These calculated values have been blurred a little, so none is exact.

Approximate r²SCAN+rVV10 predicts the interface separation energy for tungsten(110) on top of B-terminated scandium diboride (0001) to be about 6.2 J/m^2.
Next is trinickel boride (010) on top of antimony telluride (0001) (remark: this method failed a lab check: work of separation), where approximate r²SCAN+rVV10 puts the work of separation per unit area at 2.54 J/m^2.
The approximate r²SCAN+rVV10 result for the work of separation per unit area of PtTe(0001) on top of tungsten disulfide (0001) (remark: this method failed a lab check: work of separation) is 0.10 J/m^2.
At the approximate r²SCAN+rVV10 level, the work of separation per unit area for P21/c XeF4(100) on F-43m BN(110) is 1.01 J/m^2.
The approximate r²SCAN+rVV10 value of the work of separation per unit area for bismuth triiodide (0001) on top of calcium tungstate (112) is 0.41 J/m^2.
For a system consisting of F-43m YNiBi(110) on P63/mmc MoTe2(0001), the approximate r²SCAN+rVV10 work of separation per unit area is 0.56 J/m^2.
Estimated work of separation per unit area for distrontium silicide (010) on top of KPrTe$_2$(0001) (approximate r²SCAN+rVV10): 0.5 J/m^2.
System: yttrium tetraboride (100) on top of hexaindium heptasulfide (101) (remark: this method failed a lab check: work of separation); functional: approximate r²SCAN+rVV10; work of separation per unit area: about 1.86 J/m^2.
Approximate r²SCAN+rVV10 work of separation per unit area for ThNi$_2$(10$\bar{1}$0) on top of bismuth sulfide (100) (remark: this method failed a lab check: work of separation): about 2.37 J/m^2.
The approximate r²SCAN+rVV10 result for the work of separation per unit area of Fd-3m ZnAl2S4(110) on Fm-3m HfO2(110) is about 1.91 J/m^2.
